Machine-learning estimates, not calculations

cubic ZrN(100) deposited on hexagonal Zr(0001)
functional: estimated r2SCAN+rVV10
work of separation (WoS): 2.94 J m-2

orthorhombic SrNbO<sub>3</sub>(010) deposited on orthorhombic Y<sub>3</sub>Ge<sub>5</sub>(001)
functional: estimated r2SCAN+rVV10
work of separation (WoS): 2.06 J m-2

P63/mmc Zn(0001) on P4/mmm FePt(101)
functional: estimated r2SCAN+rVV10
work of separation (WoS): 3.33 J m-2

cubic ZnS(111)A deposited on trigonal Ag<sub>2</sub>BaS<sub>2</sub>(0001)
functional: estimated r2SCAN+rVV10
work of separation (WoS): 0.65 J m-2

P4/nmm ZrS(001) on I-4 Cu2ZnSnS4(100)
functional: estimated r2SCAN+rVV10
remark: this method failed a lab check: work of separation
work of separation (WoS): 0.75 J m-2

tetragonal ZnGeAs<sub>2</sub>(100) deposited on cubic Cu<sub>3</sub>NbSe<sub>4</sub>(100)
functional: estimated r2SCAN+rVV10
work of separation (WoS): 0.62 J m-2

P6/mmm NbB2(0001) on Pnma NaMgF3(010)
functional: estimated r2SCAN+rVV10
remark: this method failed a lab check: work of separation
work of separation (WoS): 1 J m-2

AuCu3-type TmIn<sub>3</sub>(111) deposited on C15 ZrW<sub>2</sub>(111)
functional: estimated r2SCAN+rVV10
work of separation (WoS): 3.74 J m-2

rhombohedral B(01-12) deposited on chalcopyrite CuBS<sub>2</sub>(101)
functional: estimated r2SCAN+rVV10
work of separation (WoS): 2.34 J m-2

cubic LaPd<sub>3</sub>(110) deposited on orthorhombic antiperovskite Sr<sub>3</sub>SiO(100)
functional: estimated r2SCAN+rVV10
remark: this method failed a lab check: work of separation
work of separation (WoS): 2.02 J m-2

monoclinic MoO<sub>2</sub>(100) deposited on tetragonal Sr<sub>4</sub>As<sub>2</sub>O(101)
functional: estimated r2SCAN+rVV10
remark: this method failed a lab check: work of separation
work of separation (WoS): 1.48 J m-2

hexagonal Ti(0001) deposited on tetragonal InGaP<sub>2</sub>(001) [zincblende (100)]
functional: estimated r2SCAN+rVV10
remark: this method failed a lab check: work of separation
work of separation (WoS): 3.35 J m-2

C49 ZrSi<sub>2</sub>(021) deposited on rhombohedral Ca<sub>2</sub>PI(10-14)
functional: estimated r2SCAN+rVV10
remark: this method failed a lab check: work of separation
work of separation (WoS): 0.76 J m-2

tetragonal Sr<sub>2</sub>Nb<sub>5</sub>O<sub>9</sub>(001) deposited on cubic Ge(111)
functional: estimated r2SCAN+rVV10
remark: this method failed a lab check: work of separation
work of separation (WoS): 1.44 J m-2

C-type Pr<sub>2</sub>O<sub>3</sub>(110) deposited on cubic SiGe(110)
functional: estimated r2SCAN+rVV10
work of separation (WoS): 1.83 J m-2

Pnma Ni2Ge(001) on I-42d CuBSe2(101)
functional: estimated r2SCAN+rVV10
remark: this method failed a lab check: work of separation
work of separation (WoS): 2.12 J m-2

α-Ti<sub>3</sub>SiC<sub>2</sub>(0001) deposited on D022 NbGa<sub>3</sub>(112)
functional: estimated r2SCAN+rVV10
work of separation (WoS): 3.92 J m-2

hexagonal Nb<sub>2</sub>GaC(0001) deposited on tetragonal ZrAl<sub>3</sub>(101)
functional: estimated r2SCAN+rVV10
work of separation (WoS): 3.85 J m-2

Im-3m Na(100) on R32 Ni3S2(10-11)
functional: estimated r2SCAN+rVV10
work of separation (WoS): 1.23 J m-2

hexagonal LiPd(10-11) deposited on hexagonal LaGa<sub>2</sub>(0001)
functional: estimated r2SCAN+rVV10
work of separation (WoS): 2.44 J m-2

orthorhombic CoGe<sub>2</sub>(110) deposited on orthorhombic FeB(001)
functional: estimated r2SCAN+rVV10
work of separation (WoS): 3.68 J m-2

cubic CsAu(110) deposited on tetragonal CuInS<sub>2</sub>(101)
functional: estimated r2SCAN+rVV10
work of separation (WoS): 0.87 J m-2

Ta(110) on NiGe(210) (MnP structure)
functional: estimated r2SCAN+rVV10
remark: this method has passed no lab check, and failed one on pairs that react
interfacial cleavage energy: 3.56 J m-2

R-3c Al6Ge5(10-11) on P-4m2 InGaSb2(100) [zincblende (110)]
functional: estimated r2SCAN+rVV10
work of separation (WoS): 1.12 J m-2